amorphous As70Y12Ti10Ag8 oxynitride with 20% N by ML-r²SCAN (remark: a learned potential made the glass) -> predicted Eg including tail states 2.27 eV
Si0.57Sc0.3Y0.13OxNy glass (N/(N+O) = 0.25) by ML-HSE (remark: a learned potential made the glass) -> predicted Eg including tail states 4.45 eV
Ge23Se6Te71 glass by ML-HSE (remark: a learned potential made the glass) -> predicted band gap excluding tail states 1.31 eV
As19Ge29Se40Si12 glass by ML-r²SCAN+D3 (remark: a learned potential made the glass) -> predicted band gap excluding tail states 1.47 eV
Si0.64La0.28Y0.08O1.82 glass by ML-HSE (remark: a learned potential made the glass) -> predicted Eg including tail states 5.82 eV
Al0.84Si0.13Ta0.03O1.595 glass by ML-r²SCAN (remark: a learned potential made the glass) -> predicted Eg including tail states 4.21 eV
As21Sb20Te59 glass by ML-r²SCAN+D3 (remark: a learned potential made the glass) -> predicted band gap excluding tail states 0.95 eV
As36Te64 glass by ML-HSE (remark: a learned potential made the glass) -> predicted band gap excluding tail states 1.27 eV
S84Sn16 glass by ML-r²SCAN+D3 (remark: a learned potential made the glass) -> predicted band gap excluding tail states 1.68 eV
amorphous Sb64Al36 oxide by ML-HSE (remark: a learned potential made the glass) -> predicted Eg including tail states 3.75 eV
Ge8S51Sb4Se37 glass by ML-r²SCAN+D3 (remark: a learned potential made the glass) -> predicted band gap excluding tail states 1.88 eV
amorphous Sr45Si29Al26 oxide by ML-HSE (remark: a learned potential made the glass) -> predicted Eg including tail states 5.11 eV
Ti0.63Si0.37O2 glass by ML-HSE (remark: a learned potential made the glass) -> predicted Eg including tail states 4.22 eV
Ga11S77Se12 glass by ML-HSE (remark: a learned potential made the glass) -> predicted band gap excluding tail states 2.41 eV
As11Sb22Se53Te14 glass by ML-HSE (remark: a learned potential made the glass) -> predicted band gap excluding tail states 1.60 eV
Si0.5La0.47Ti0.03O1.765 glass by ML-r²SCAN (remark: a learned potential made the glass) -> predicted Eg including tail states 4.14 eV
amorphous Sb53Ge7Te40 by ML-r²SCAN+D3 (remark: a learned potential made the glass) -> predicted band gap excluding tail states 0.92 eV
Si0.6Mg0.32Ti0.08O1.68 glass by ML-r²SCAN (remark: a learned potential made the glass) -> predicted Eg including tail states 3.22 eV
As27Sb11Se9Si15Te38 glass by ML-r²SCAN+D3 (remark: a learned potential made the glass) -> predicted band gap excluding tail states 1.26 eV
amorphous Ta35Sc35Si30 oxide by ML-r²SCAN (remark: a learned potential made the glass) -> predicted Eg including tail states 3.94 eV
amorphous Al49Si44Ti7 oxide by ML-HSE (remark: a learned potential made the glass) -> predicted Eg including tail states 4.59 eV
As34Ga8Ge7S51 glass by ML-r²SCAN+D3 (remark: a learned potential made the glass) -> predicted band gap excluding tail states 1.82 eV
Si0.6Sc0.26La0.14O1.8 glass by ML-r²SCAN (remark: a learned potential made the glass) -> predicted Eg including tail states 4.40 eV
amorphous Sb55Al31Y10Ti4 oxynitride with 28% N by ML-HSE (remark: a learned potential made the glass) -> predicted Eg including tail states 2.98 eV
amorphous Al39Si29Ta17Y15 oxide by ML-HSE (remark: a learned potential made the glass) -> predicted Eg including tail states 5.24 eV
Ge41S40Se19 glass by ML-HSE (remark: a learned potential made the glass) -> predicted band gap excluding tail states 2.39 eV
Ge29Se16Te55 glass by ML-r²SCAN+D3 (remark: a learned potential made the glass) -> predicted band gap excluding tail states 1.02 eV
Mg0.48Si0.31Al0.21O1.415 glass by ML-HSE (remark: a learned potential made the glass) -> predicted Eg including tail states 5.19 eV
S19Se7Si7Te67 glass by ML-r²SCAN+D3 (remark: a learned potential made the glass) -> predicted band gap excluding tail states 1.07 eV
amorphous Y32As34Te34 by ML-HSE (remark: a learned potential made the glass) -> predicted band gap excluding tail states 2.08 eV
amorphous La62Si38 oxynitride with 8% N by ML-HSE (remark: a learned potential made the glass) -> predicted Eg including tail states 4.79 eV
amorphous Al oxynitride with 17% N by ML-HSE (remark: a learned potential made the glass) -> predicted Eg including tail states 4.18 eV